A fitted model's guesses for real and hypothetical materials (not simulated directly)

According to ML-r2SCAN meta-GGA, a neutral C monovacancy (V_C) in HfTa5C10 (Amm2) (C-rich) has a formation energy of -0.4 eV.
At the ML-HSE06 with spin–orbit coupling level, the GaAs1−xSbx (x = 0.5)/Si1−xGex (x = 0.25) heterojunction, coherently strained to (001)-oriented Si0.75Ge0.25 (remark: this method failed a lab check) shows an electron barrier from the first layer into the second of -0.3 eV.